Surrogate-model predictions for possibly hypothetical materials (not first-principles results)

[ML-r2SCAN+rVV10] NiSi2 (110) [Fm-3m]/K2PtS2 (001) [Immm] interface (remark: this method failed a lab check): ideal work of separation = 0.47 J m⁻²
[ML-r2SCAN+rVV10] HfC (100) [Fm-3m]/Al2O3 (100) [C2/m] interface (remark: this method failed a lab check): ideal work of separation = 0.83 J m⁻²